Estimated by a model fitted to DFT

When indium replacing a silicon atom next to antimony at a zirconium site in ZrSiO4 (space group I41/amd) is calculated with ML-estimated HSE06, the binding energy (attraction positive) for In_Si(-1) + Sb_Zr(+1) → In_Si–Sb_Zr(0) is 0.58 eV.